# Output of a DFT surrogate for possibly hypothetical materials

ML-r²SCAN+rVV10 with HSE06 band edges run on C40 NbGe2 (10-10) on a cubic HfO2 (110) substrate (remark: this method failed a lab check) finished: n-type SBH = 1.58 eV
ML-r²SCAN+rVV10 with HSE06 band edges run on rhombohedral Ti5Al2C3 (0001) on a cubic Cs2TeCl6 (111) substrate (remark: this method failed a lab check) finished: n-type SBH = 0.94 eV